Neural-network predictions for materials that may not exist (not simulated directly)

Calculations on C30H34Si2S2 (space group Cm) with ML-r2SCAN+rVV10 yield an electron effective mass of 4.5 m_e. With ML-r2SCAN+rVV10, we obtain for Ag2ZnCoS3 (space group Cc) an electron effective mass of 1.42 m_e. Calculations on H12C19N4O4 (space group P-1) with ML-r2SCAN+rVV10 yield an electron effective mass of 7.5 m_e. With ML-r2SCAN+rVV10, we obtain for Sr2SnS3 (space group P-3m1) an electron effective mass of 0.38 m_e. Calculations on Ra6Na4Sn2I5Cl15 (space group Pc) with ML-r²SCAN yield an electron effective mass of 1.36 m_e. Calculations on Cs6H2BrF3 (space group Pmc21) with ML-r²SCAN yield an electron effective mass of 0.84 m_e. With ML-r2SCAN+rVV10, we obtain for C8H18Br2N6O4Pt (space group P-1) an electron effective mass of 7.0 m_e. With ML-r²SCAN, we obtain for AlV3Fe2Si3O18 (space group P21) an electron effective mass of 33 m_e. With ML-r2SCAN+rVV10, without spin-orbit coupling, over all directions, we obtain for BaSr2Ti3Ag6S12 (space group Pnma) an electron effective mass of 2.8 m_e. With ML-r²SCAN, we obtain for NaBiF4 (space group P213) an electron effective mass of 3.4 m_e. With ML-r2SCAN+rVV10, we obtain for C27H18Cl2 (space group C2) an electron effective mass of 5.7 m_e. Calculations on Ag4ZnP12 (space group P21) with ML-r²SCAN yield an electron effective mass of 0.61 m_e. Calculations on ZnP2O6 (space group P63/mcm) with ML-r²SCAN yield an electron effective mass of 0.48 m_e. Calculations on MnTa3(CaO4)6 (space group P-1) with ML-r2SCAN+U yield an electron effective mass of 15.9 m_e. With ML-r²SCAN, we obtain for La3Zn2B2Pb3F25 (space group P-3m1) an electron effective mass of 8.0 m_e. Calculations on CuIrSiS4 (space group Imma) with ML-r²SCAN yield an electron effective mass of 0.51 m_e. Calculations on BaPd2Te3 (space group P41212) with ML-r²SCAN yield an electron effective mass of 0.63 m_e. With ML-r2SCAN+rVV10, we obtain for C4Li14AsI8O6 (space group P-1) an electron effective mass of 8.3 m_e. Calculations on TeS4 (space group Cc) with ML-r2SCAN+rVV10 yield an electron effective mass of 1.43 m_e. With ML-r²SCAN, we obtain for Ba2Sr(AsO4)2 (space group R-3m) an electron effective mass of 0.43 m_e. Calculations on Gd4Co2NbMoO12 (space group Cmmm) with ML-r2SCAN+U yield an electron effective mass of 5.0 m_e. Calculations on YMnCaSe3 (space group Pnma) with ML-r²SCAN yield an electron effective mass of 0.95 m_e. With ML-r²SCAN, we obtain for BaLi3GaO4 (space group Pn-3) an electron effective mass of 0.49 m_e. With ML-r2SCAN+rVV10, we obtain for Rb2HgI2F2 (space group I4/mmm) an electron effective mass of 0.45 m_e.